The numbers that follow are not calculations or measurements: all are machine-learned estimates of what the specified method would give. Some random noise has been added.

The relaxed work of adhesion obtained with surrogate r2SCAN for Bi(0001) on Ta-ended 211 MAX-type Ta2AlC(0001) with 2.5 atoms of H per square nanometre trapped beneath the film (remark: not checked against measurements) is about 1.6 J/m2.
For the defect-pair binding energy for a defect pair in CdTe with Bi on the Cd sublattice next to a single H interstitial (remark: all defects neutral), the surrogate HSE06 value is 1.56 eV.
In surrogate HSE06, the pair binding energy (energy of the isolated neutral defects minus that of the neutral pair) associated with the Nb-on-Sn substitution immediately neighbouring Co at a site normally held by Sn in SnO2 is 2.36 eV.
Our surrogate r2SCAN+rVV10 estimate of the relaxed separation energy per unit area for Ti-ended PbTiO3(100) (tetragonal perovskite structure) covered first with F at 8.4 atoms per nm² and then with Ru(0001) (remark: this method failed a lab check: a work of adhesion's change between two substrates) is 1.1 J/m².
What does surrogate HSE06 give for the pair binding strength (energy by which the neutral pair lies below its separate neutral constituents) of the nearest-neighbour configuration of Ta occupying one Sn site and Te substituting for O in rutile SnO2? about -0.98 eV.
